Learned estimates of DFT results for real and hypothetical materials.

Q: What does ML-DFT (r2SCAN) give for hexagonal SrZrRh4Ga2 [P-6m2, No. 187]?
A: The spectral reflectance R(λ) at 650 nm is 53.8 %.

Task: estimate the ML-DFT (r2SCAN) result for orthorhombic Y2Pd3P3 [Immm, No. 71].
Answer: spectral reflectance R(λ) at 650 nm 44.4 %

Q: What does ML-DFT (r2SCAN) give for tetragonal Zr12TiAl3 [P4/mmm, No. 123]?
A: The spectral reflectance R(λ) at 650 nm is 60.0 %.

Q: What does ML-DFT (r2SCAN) give for orthorhombic Rh5PtZn6 [Cmmm, No. 65]?
A: The spectral reflectance R(λ) at 650 nm is 49.1 %.

Q: What does ML-DFT (r2SCAN) give for tetragonal Sc2GaIr [P4/mmm, No. 123]?
A: The spectral reflectance R(λ) at 650 nm is 56.2 %.

Task: estimate the ML-DFT (r2SCAN) result for hexagonal Y3CdNi4Sn4Au3 [P63mc, No. 186].
Answer: spectral reflectance R(λ) at 650 nm 53.7 %

Q: What does ML-r2SCAN+rVV10 give for monoclinic Sr12Zn2Sn2P2N3O2 [C2/m, No. 12]?
A: The spectral reflectance R(λ) at 650 nm is 29.7 %.

Task: estimate the ML-DFT (r2SCAN) result for orthorhombic Ta2Pd5Al [Pbam, No. 55].
Answer: spectral reflectance R(λ) at 650 nm 54.6 %

Q: What does ML-r2SCAN+rVV10 give for tetragonal YPt2CdBi2 [I-42d, No. 122]?
A: The spectral reflectance R(λ) at 650 nm is 49.7 %.

Q: What does ML-DFT (r2SCAN) give for orthorhombic Ta13TiCd3Au3 [Immm, No. 71]?
A: The spectral reflectance R(λ) at 650 nm is 57.9 %.

Task: estimate the ML-r2SCAN+rVV10 result for black arsenic.
Answer: spectral reflectance R(λ) at 650 nm 40.9 %

Q: What does ML-DFT (r2SCAN) give for rhombohedral Ag3Co3Se8 [R-3m, No. 166]?
A: The spectral reflectance R(λ) at 650 nm is 44.3 %.